AlSb (P6₃mc, hexagonal), Mg interstitial defect by an ML model of the study of a defect (r2SCAN+rVV10, against HSE06's band edges) (remark: further charges may be stable) -> defect formation energy E_f (E_F at midgap, most favorable chemical potentials) 1.78 eV
Fm-3m NaCl(100) on R-3m RbSmS2(10-11) by ML-r2SCAN+rVV10 with HSE06 band edges (remark: 4f levels left out) -> barrier height for holes going from NaCl to RbSmS₂ -2.21 eV
Rb₄Hf₃FeAg₃Cl₄F₁₈ (P4/mmm, tetragonal) by ML-r2SCAN meta-GGA (remark: without LO-TO splitting) -> top zone-centre optical mode 636 1/cm
Zn₅Rh(201) slab (C2/m, monoclinic) by ML-r2SCAN meta-GGA -> surface energy γ 1.12 J/m²
Zr(0001) on a X2 oxyorthosilicate-structured Y₂SiO₅(−111) substrate by ML-r2SCAN+rVV10 (remark: this method failed a lab check) -> ideal work of separation 1.75 J/m²
Mg₂Ir(105) slab (I4/mmm, tetragonal) by ML-r2SCAN+rVV10 -> vacuum work function 3.72 eV
NiZr/a-SiO₂ interface by ML-r2SCAN meta-GGA (remark: a learned potential made the glass) -> work of separation W_sep without relaxation 2.19 J/m²
single-layer α-In₂Se₃ (octahedral In down)/ZrTe₂ interface by ML-r2SCAN+rVV10 -> ideal work of separation (unrelaxed) 0.28 J/m²
Ti₇N₈(001) slab (Cmcm, orthorhombic) by ML-r2SCAN meta-GGA -> vacuum work function 3.84 eV
tetragonal MnO₂(101)/spinel ZnCr₂O₄(111) junction by ML-r2SCAN+rVV10 (remark: this method failed a lab check) -> ideal work of separation 1.94 J/m²
Rh2Sn on O-terminated diamond(001) by ML-r2SCAN with HSE06 band edges (remark: this method failed a lab check) -> Φ_Bn 2.88 eV
Sb18Si18S64 glass by ML-r2SCAN+D3 (remark: a learned potential made the glass) -> formation energy per atom (ΔE_f) -0.44 eV atom⁻¹
Hf₁₈Mg₂In₄PN₂ (P2/m, monoclinic) by ML-r2SCAN meta-GGA -> formation energy -0.48 eV atom⁻¹
a-GaGeTe (atomic ratio Ga:Ge:Te = 9:6:85) by ML-HSE06 hybrid DFT (remark: a learned potential made the glass) -> estimated electronic band gap ignoring tail states 1.19 eV
Zr₅Bi₉Pt₁₀Au₃ (P6₃/mcm, hexagonal) by ML-r2SCAN meta-GGA (remark: without LO-TO splitting) -> top zone-centre optical mode 202 1/cm
Zr (P6/mmm), dilute Ta solute by ML-r2SCAN meta-GGA -> solution enthalpy referenced to the pure solute element 0.69 eV